Crystal, Symmetry, System, Method, Remark, Result
amorphous Si85C15 at 2.399 g/cm³, -, -, ML-r²SCAN+rVV10, a learned potential made the glass, formation energy 0.28 eV/atom
tetragonal RbBCl4, No. 137, Rb-site Sr (Sr_Rb), ML-r²SCAN with HSE06 band edges, further charges may be stable, transition level above valence band (+1/0) 5.89 eV
InTaO4(010) with a MoSi2(101) overlayer, -, -, ML-r²SCAN+rVV10 with HSE06 band edges, this method failed a lab check, electron barrier 1.08 eV
YScO3/NaTa0.25Sb0.75O3 interface on a (001) SrTiO3 substrate, -, -, an ML model of a dielectric-dependent hybrid+SOC, this method failed a lab check, hole barrier from the first layer into the second 0.69 eV